The numbers that follow are not calculations or measurements: all are machine-learned estimates of what the specified method would give. Some random noise has been added.

ML-HSE06 binding energy Eb (positive = bound) for neutral defects for a Cl_i-F_i pair in A-lanthanum oxide: about 1.30 eV.
In ML-r²SCAN+rVV10, the separation energy per unit area (after relaxation, impurity kept on the side that minimizes the energy) associated with Cu(111) on IrO2(101) (rutile type) with Cl at 6.1 atoms per nm² trapped beneath the film (remark: this method has passed no lab check, and failed one on pairs that react) is 0.88 J/m2.
For the work of separation after relaxation for Al(111) on MoSi2(001) (molybdenum disilicide type) with 1/3 ML of Cl between them (remark: not checked against measurements), the ML-r2SCAN value is 0.1 J/m2.
The ML-HSE06 data give the Eb (isolated defects minus complex) for neutral pair from neutral constituents for a vacancy of In next to interstitial Pt in bixbyite In2O3 (Ia-3) as about 8.3 eV.
The ML-r2SCAN result for the interface segregation energy (lowest-energy interface site minus semiconductor bulk site) of the Mn interstitial at the Si(100) face beneath a layer of amorphous Ga2O3 (remark: an idealized interface; a learned potential made the glass) is -0.2 eV.
Turning to a single F interstitial added to a vacancy decorated with three As on adjacent substitutional sites in diamond cubic Si (Fd-3m), the ML-HSE06 interstitial trapping energy (energy before capture minus energy after, neutral charge states throughout) amounts to 2.9 eV.
We report the ML-HSE06 trap binding energy (last interstitial only, all species neutral, positive if trapped) for a cluster of four Ge substituted next to a vacancy in diamond cubic silicon after capturing one vanadium atom in an interstitial position as 2.95 eV.
Going by ML-HSE06, the binding energy (positive if they attract) (between neutral defects) for a nearest-neighbor Cd_Zn–Vac_Zn pair in wurtzite zinc oxide (P63mc) should be 0.6 eV.
Estimated interfacial work of separation (both surfaces relaxed, impurity retained by the one that binds it more strongly) for Pt(111) bonded to CeO2(111) (fluorite type) with F at an areal density of 12.3 nm^-2 in between (remark: not checked against measurements) (ML-r2SCAN): about 1.33 J/m2.
System: one In atom in place of a host Ge atom at the buried interface of Eu-covered Ge(100) (remark: an idealized interface); functional: ML-r2SCAN; segregation energy (energy change on moving the dopant from inside the semiconductor to its most stable interface site): about -0.8 eV.
